| formula | space group | case | method | remark | result |
|---|---|---|---|---|---|
| aluminium antimonide | P6<sub>3</sub>mc | substitutional Zn impurity at the Al site | ML-HSE06 hybrid DFT | further charges may be stable | transition level above valence band (+1/0) 0.01 eV |
| Sr<sub>2</sub>HfPd<sub>3</sub>Sb<sub>4</sub> (001) | P-4m2 | - | ML-r2SCAN meta-GGA | - | work function 3.55 eV |